Crystal  Method  Valence band offset Ev(PbTiO3) − Ev(CuBSe2) [eV]
Pm-3m PbTiO3(100) on I-42d CuBSe2(110)  ML-r2SCAN+rVV10 with HSE06 band edges  -0.68